Rough figures, taken from calculations and perturbed at random

approximate HSE06 predicts that the Hf-on-In substitution in the first coordination shell of an empty Ga lattice site in crystalline InGaZnO4, with Ga and Zn ordered in rows (remark: Hf_In–v_Ga(+2) can rearrange into a lower defect; the host may rearrange around Hf_In–v_Ga(+2); the host may rearrange around Hf_In–v_Ga(+1); Hf_In–v_Ga can rearrange into a lower defect) has a ε(+2/+1) above the valence band maximum of 1.36 eV. approximate HSE06 predicts that a single S vacancy with the V_Mo defect as its nearest neighbour in 2H-MoS2 [P63/mmc] (remark: a lower state of v_Mo–v_S(-1) may be missing) has an equilibrium binding energy at mid-gap of 2.31 eV.